Formula	Symmetry	System	Method	Remark	Result
SrGa₂Zr₂O₈	P2₁/c, #14	V_Sr	ML-HSE06	further charges may be stable	(-/0) thermodynamic transition level above the valence band edge 1.14 eV
BiCr2S4	P4/nnc	-	ML-HSE06	-	ε∞ 9.9
(1 1 2) Na₂MgSnS₄ surface	P4mm, #99	-	ML-r2SCAN+rVV10	-	E_surf 0.48 J m-2
amorphous germanium scandium hafnium oxide (Ge₀.₄₃Sc₀.₃₈Hf₀.₁₉O₁.₈₁)	-	-	ML-r2SCAN+rVV10	a learned potential made the glass	mass density (ρ) 5.22 g cm⁻³
interface of GaAs₀.₁₈₇₅Sb₀.₈₁₂₅ with indium arsenide (substrate: In₀.₂₅Ga₀.₇₅As(001))	-	-	ML-HSE06 with spin–orbit coupling	this method failed a lab check	conduction band lineup (second layer measured from the first layer) -0.89 eV
Eu₂TiPt₄Ga₃	P4̄m2, #115	-	ML-r²SCAN	-	shear modulus of elasticity 30.5 GPa
RbTaWO6	Pnma	(001) surface	ML-r²SCAN	-	VBM depth below vacuum 6.51 eV
amorphous phosphorus tellurium aluminum oxide (P₀.₄₉Te₀.₄Al₀.₁₁O₂.₁₉)	-	-	ML-r2SCAN+rVV10	a learned potential made the glass	Young's modulus 52.0 GPa
H-terminated diamond(001) with a calcium monosilicide overlayer	-	-	ML-r2SCAN with HSE06 band edges	this method failed a lab check	Schottky barrier Φn 3.25 eV
Y₄Sc₂AsPO₁₄	Pm, #6	-	ML-r²SCAN	-	ε∞ 3.83
SnO₂	P4₂/mnm, #136	Ga_Sn	an ML model of the study of a defect (r2SCAN, against HSE06's band edges, with one trapped carrier's self-interaction removed)	further charges may be stable	defect formation energy at mid-gap under the most favorable growth conditions 1.67 eV
amorphous Lu35Al29La23Hf13 oxide	-	-	ML-r2SCAN+rVV10	a learned potential made the glass	mass density (ρ) 7.01 g cm⁻³